ML-HSE06 predicts that the (010) facet of Li₈Ge₂PdO₁₀ (space group C2/m, no. 12) (from the bulk band edges) has an ionization energy of 6.5 eV. ML-r2SCAN predicts that Zn3P2Pb4O14 (space group P-1) has a formation energy from the elements of -1.9 eV atom⁻¹. ML-r2SCAN+U gives CrFe3(PO4)6 (space group P1) an effective mass of electrons of 7 m_0. ML-r2SCAN gives amorphous Al64Si21Sc15 oxide (remark: a learned potential made the glass) a ΔE_f of -3.2 eV atom⁻¹. ML-r2SCAN+rVV10 with HSE06 band edges gives Fe(110) bonded to Y₂Si₂O₇(110) (thortveitite type) an E_c − E_F at the interface of 2.2 eV. ML-r2SCAN, from the Fermi surface gives LaGa₆ (space group Cmcm, no. 63) a directionally averaged Drude plasma energy of 4.4 eV. ML-r2SCAN predicts that the (001) facet of Ba₃ScN₃ (space group C2/m, no. 12) has an E_surf of 0.5 J m-2. ML-r2SCAN on a learned potential's paths predicts that Pd vacancy migration in AcPd₄Au (space group Cmmm, no. 65) (path: the easiest) has a diffusion barrier of 1.0 eV. ML-r2SCAN gives the (11-3) facet of Mg₂FeTaO₆ (space group P2₁/c, no. 14) an E_surf of 1.3 J m-2. ML-r2SCAN+rVV10 gives monolayer α-In₂Se₃ (tetrahedral In down) contacted by Ru(10-10) an unrelaxed work of adhesion of 4.3 J m-2. ML-rev-vdW-DF2 predicts that BaZnCl₄ (space group I4₁/a, no. 88) has a predicted band gap of 4.6 eV. ML-r2SCAN gives a neutral Be vacancy defect in Be₂SnSiAs₄ (space group I-4, no. 82) (Be-rich) an energy of formation of 2.7 eV. an ML model of a learned potential gives melt-quenched amorphous As₂₇Ge₂₁Sb₉Te₃₈S₅ a ρ of 5.2 g/cc. ML-r2SCAN+rVV10 gives Sc13Os3Br16 (space group Pnnm) a formation energy from the elements of -1.5 eV atom⁻¹. ML-r2SCAN gives the N-terminated diamond(001)/HfN interface an interfacial energy γ of 1.9 J m-2. ML-r2SCAN gives Y₁₂Al₂In₃SbPd₅ (space group P4/mmm, no. 123) a predicted band gap of 0.0 eV. ML-r2SCAN gives Zr₅AsP₃ (space group Cm, no. 8) a predicted band gap of 0.0 eV. ML-r2SCAN+rVV10 predicts that amorphous Si95Co5 oxynitride with 50% N (remark: a learned potential made the glass) has an energy of formation of -1.9 eV atom⁻¹. ML-r2SCAN gives BaHfMoN₄ (space group P2₁/m, no. 11) an effective mass of holes of 1.7 m_0. ML-r2SCAN+rVV10 predicts that melt-quenched amorphous 59.2ZrO₂–28.9Al₂O₃–12Ta₂O₅ (mol%) (remark: a learned potential made the glass) has an energy of formation of -3.4 eV atom⁻¹. ML-r2SCAN predicts that Cs₂K₂InBi₃S₈ (space group P-42₁m, no. 113) has a formation energy from the elements of -1.0 eV atom⁻¹. ML-r2SCAN predicts that ThRuGa (space group P-62m, no. 189) has a formation energy from the elements of -0.6 eV atom⁻¹. ML-r2SCAN+rVV10 gives P41212 TeO2(110) on Cmcm Pd3Te2(021) (remark: this method failed a lab check) a work of separation W_sep of 0.6 J m-2. ML-r2SCAN gives Ho₂AuGe₃ (space group P6/mmm, no. 191) a modulus of rigidity of 47 GPa.